# Learned estimates of DFT results

ML-DFT-r2SCAN gives Mg2MnFeAg8Sb8 in C2 a shear modulus μ of 17.9 GPa.

ML-DFT-r2SCAN gives Na7ZrRu3O13 in P-1 (remark: without LO-TO splitting) a top zone-centre optical mode of 756 cm^-1.

ML-DFT-HSE06 gives AgNbBr2 in P4bm an estimated energy band gap of 0.26 eV.

ML-r²SCAN0 predicts that KNaCeF6 in P-3 has a static dielectric constant ε_0 of 7.9.